Surrogate-model predictions

1. Ru(10-10) [P6_3/mmc]/InP(110) [F-43m] interface: estimated r²SCAN+rVV10 (remark: this method failed a lab check: work of separation) work of separation 2.95 J/m²
2. Mo3Ge(100) [Pm-3n]/TaMoN(001) [P4/nmm] interface: estimated r²SCAN+rVV10 work of separation 2.35 J/m²
3. C2/m Pt3Si(110) on Cmcm BaPdS2(110): estimated r²SCAN+rVV10 (remark: this method failed a lab check: work of separation) work of separation 1.2 J/m²
4. HfIr3(110) [Pm-3m]/ScPt(110) [Pm-3m] interface: estimated r²SCAN+rVV10 work of separation 4.46 J/m²
5. NiB(010) [Cmcm]/Sc2C(01-11) [P-3m1] interface: estimated r²SCAN+rVV10 work of separation 2.8 J/m²
6. BaO2(001) [I4/mmm]/La3TaO7(100) [Cmcm] interface: estimated r²SCAN+rVV10 work of separation 0.7 J/m²
7. I4/mcm TiSb2(101) on Pnma TiSi(001): estimated r²SCAN+rVV10 work of separation 1.89 J/m²
8. RbHoSe2(0001) [R-3m]/NdBO3(101) [Pnma] interface: estimated r²SCAN+rVV10 work of separation 0.29 J/m²
9. ThNi2(10-10) [P6/mmm]/Pb(111) [Fm-3m] interface: estimated r²SCAN+rVV10 work of separation 2.43 J/m²
10. P4/mbm YB4(100) on P63/mcm Zr5Ge3(0001): estimated r²SCAN+rVV10 work of separation 3.27 J/m²
11. Fm-3m Na2Te(110) on I-42d ZnSnSb2(110): estimated r²SCAN+rVV10 work of separation 0.55 J/m²
12. Ag2F(01-11) [P-3m1]/NiF2(110) [P4_2/mnm] interface: estimated r²SCAN+rVV10 (remark: this method failed a lab check: work of separation) work of separation 1.37 J/m²
13. ZnS(110) [F-43m]/MgSiN2(010) [Pna2_1] interface: estimated r²SCAN+rVV10 work of separation 0.99 J/m²
14. Nb3Si(100) [P4_2/n]/HgIn(01-12) [R-3m] interface: estimated r²SCAN+rVV10 work of separation 2.27 J/m²
15. HfB2(0001) [P6/mmm]/AgI(100) [F-43m] interface: estimated r²SCAN+rVV10 (remark: this method failed a lab check: work of separation) work of separation 2.18 J/m²
16. MgIn2S4(100) [Fd-3m]/ZnAl2Se4(100) [I-4] interface: estimated r²SCAN+rVV10 work of separation 0.2 J/m²
17. Cu3Sn(021) [Pmmn]/Cr3C2(100) [Pnma] interface: estimated r²SCAN+rVV10 work of separation 3.15 J/m²
18. P63/mmc Nd(0001) on I-42d CuBSe2(101): estimated r²SCAN+rVV10 (remark: this method failed a lab check: work of separation) work of separation 2.12 J/m²
19. P4/mmm FePt(101) on I4/mcm TiSb2(101): estimated r²SCAN+rVV10 work of separation 2.61 J/m²
20. P-6m2 TaN(10-10) on P-3m1 BaMg2Bi2(0001): estimated r²SCAN+rVV10 (remark: this method failed a lab check: work of separation) work of separation 0.89 J/m²
21. Ba2ZnAs2(010) [Ibam]/CdUO4(010) [Cmmm] interface: estimated r²SCAN+rVV10 work of separation 0.79 J/m²
22. Au(110) [Fm-3m]/Co2MnAl(110) [Fm-3m] interface: estimated r²SCAN+rVV10 work of separation 3.18 J/m²
23. Fd-3m CoAl2O4(100) on Pa-3 RuSe2(100): estimated r²SCAN+rVV10 work of separation 1.66 J/m²
24. P63/mmc Nb2GaC(0001) on P-3m1 Ac2O3(0001): estimated r²SCAN+rVV10 (remark: this method failed a lab check: work of separation) work of separation 1.61 J/m²
25. TiAl3(001) [I4/mmm]/NdAlO3(01-12) [R-3c] interface: estimated r²SCAN+rVV10 (remark: this method failed a lab check: work of separation) work of separation 1.77 J/m²
26. ZrTe(10-10) [P-6m2]/ZrB12(100) [Fm-3m] interface: estimated r²SCAN+rVV10 work of separation 0.86 J/m²
27. AlGaAs2(100) [P-4m2] [zincblende (110)]/CaMg2Sb2(0001) [P-3m1] interface: estimated r²SCAN+rVV10 work of separation 0.84 J/m²
28. P6/mmm LaZn5(0001) on Fm-3m Na2Se(111): estimated r²SCAN+rVV10 (remark: this method failed a lab check: work of separation) work of separation 0.68 J/m²
29. I4/mmm ZrH2(112) on Pca21 ZrO2(100): estimated r²SCAN+rVV10 (remark: this method failed a lab check: work of separation) work of separation 1.56 J/m²
30. Ti5Si3(10-10) [P6_3/mcm]/SrO(100) [Fm-3m] interface: estimated r²SCAN+rVV10 (remark: this method failed a lab check: work of separation) work of separation 1.65 J/m²
31. ZrB2(0001) [P6/mmm]/Co2Al9(101) [P2_1/c] interface: estimated r²SCAN+rVV10 work of separation 4.18 J/m²
32. Cr(110) on ZrSi(111) (FeB structure): estimated r²SCAN+rVV10 (remark: this method has passed no lab check, and failed one on pairs that react) work of separation 3.43 J/m²